Zr2TaGe2N [P-3m1], (01-12) surface; ML-r2SCAN; work function 3.90 eV
melt-quenched amorphous Fe66Ni19Co10W5 (at.%); ML-r2SCAN (remark: a learned potential made the glass); formation energy 0.13 eV/atom